This document contains no calculations or measurements, only machine-learned estimates of what each named method would give. Some random noise has been added.

Checked the estimated HSE06 binding energy (energy released when two neutral defects form a neutral pair) for an extra Mn atom between lattice sites immediately neighbouring As substituting for Mg in rock-salt MgO and got 4.3 eV.
Going by estimated HSE06, the pairing energy (isolated neutral defects minus neutral pair, positive if bound) for the first-neighbour pair formed by a single Ge vacancy and the Zn-on-Ge substitution in quartz-type GeO2 should be 3.40 eV.
Using estimated HSE06, we find that the defect binding energy (pair and separate parts all uncharged, positive means bound) for GaN (P63mc) containing the S_N substitutional defect and Al on the Ga sublattice as nearest neighbours is 0.9 eV.
At the estimated HSE06 level, the pairing energy (isolated neutral defects minus neutral pair, positive if bound) for a complex of the Sb_Ga substitutional defect and the P monovacancy at nearest-neighbour separation in GaP is 2.6 eV.
If you need the defect-pair binding energy for the Sc_Ge substitutional defect directly beside an interstitial Ag atom in rutile GeO2 (remark: all defects neutral), estimated HSE06 gives 3.66 eV.
For the complex binding energy (sum of the two neutral formation energies minus that of the neutral pair) for Cd at a site normally held by Ga and Ca occupying one Ga site on neighbouring sites in wurtzite GaN, the estimated HSE06 value is 0.8 eV.
